| crystal | symmetry | method | single-crystal elastic constant C33 [GPa] |
|---|---|---|---|
| Nb<sub>16</sub>GeAs<sub>13</sub> | Pc, monoclinic | ML-r2SCAN | 267 |
| NbIn<sub>2</sub> | P6/mmm, hexagonal | ML-r2SCAN | 166 |